Machine-learning estimates for possibly hypothetical materials

## Mg₂CdZn₂Se₅ (No. 119), neutral v_Mg, Mg-rich
ML-r²SCAN+rVV10 results
defect formation energy: 5.25 eV

## YCu2 on Si(001)
ML-r²SCAN with HSE06 band edges results
remark: this method failed a lab check
electron barrier: 0.17 eV

## junction between KSbO₃ and LaGaₓIn₁₋ₓO₃ (x = 0.75) on AgSbO₃(001)
an ML model of a dielectric-dependent hybrid+SOC results
remark: this method failed a lab check
hole barrier from the first layer into the second: -0.45 eV

## amorphous Tm0.9Lu0.1O1.5 on GaN
ML-r²SCAN with hybrid band edges results
remark: a learned potential made the glass; this method failed a lab check; 4f levels left out
electron barrier: 1.35 eV